| Crystal | Space group | Case | Functional | Remark | Result |
|---|---|---|---|---|---|
| SrTh(PO$_4$)$_2$ | C2 | - | ML-r2SCAN | - | hole effective mass m$_p$* 4 m₀ |
| intermetallic CaTa$_{12}$Ti$_9$W$_{13}$ | P6$_3$/m | W vacancy diffusion, path: the easiest | ML-r2SCAN on a learned potential's paths | - | diffusion energy barrier 2.5 eV |
| SrCaHf$_2$O$_6$ (strontium calcium hafnium oxide) | Pm | - | ML-r2SCAN | - | effective mass of electrons 0.7 m₀ |
| BaAl$_2$Si$_2$ (barium aluminum silicide) | Pnma | - | ML-r2SCAN | - | formation energy from the elements -0.4 eV atom⁻¹ |
| intermetallic Sc$_6$CuGa$_5$ | Cmmm | - | ML-r2SCAN | - | electrical resistivity at 300 K 50 μΩ cm |
| Ba$_2$InYTe$_5$ (barium indium yttrium telluride) | Cmc2$_1$ | - | ML-HSE06 | - | predicted energy gap 1.4 eV |
| Ra$_5$NbTc$_4$F$_2$ (radium niobium technetium fluoride) | Amm2 | - | ML-r2SCAN | - | modulus of elasticity in shear 14 GPa |
| LiCaN (lithium calcium nitride) | P4$_2$/mmc | (101) surface, from the bulk band edges | ML-HSE06 | - | ionisation energy 2.6 eV |
| melt-quenched amorphous HfAlO$_x$N$_y$ (Hf:Al = 96:4, O:N = 72:28) | - | - | ML-r2SCAN+rVV10 | a learned potential made the glass | volumetric mass density 9.7 g cm⁻³ |
| Ti$_3$GaFe$_3$IrN$_2$ | Cm | - | ML-r2SCAN | - | ħω_p 2.0 eV |
| Be$_3$CdB$_6$SO$_{12}$ | P$\bar{1}$ | - | ML-r2SCAN+D4 | without LO-TO splitting | ω$_{max}$(Γ) 1269 cm⁻¹ |
| BaAg$_5$(0001)/Cu$_2$ZnSnS$_4$(100) Schottky contact | - | - | ML-r2SCAN+rVV10 with HSE06 band edges | this method failed a lab check | E$_c$ − E$_F$ at the interface 0.5 eV |
| Ba2Mg | Pnma | Ba and Mg on each other's sites, charge: 0 | ML-r2SCAN | - | antisite pair formation energy (nearby sites) 0.8 eV |
| melt-quenched amorphous In$_{0.3}$Sb$_{0.04}$Te$_{0.66}$ | - | - | ML-r2SCAN | a learned potential made the glass | static dielectric constant 26 |
| PbO (lead oxide) | Pbcm | substitutional Cl impurity at the O site (Cl$_{\mathrm{O}}$), in the growth that favours it most | ML-r2SCAN+rVV10 with HSE06 band edges | further charges may be stable | formation energy for E$_F$ in the middle of the band gap 0.9 eV |
| 4H-SiC/a-Zr$_{0.6}$Ti$_{0.4}$O$_{1.71}$N$_{0.19}$ interface | - | - | ML-r2SCAN with hybrid band edges | a learned potential made the glass; this method failed a lab check | conduction band discontinuity (barrier for electrons) -0.4 eV |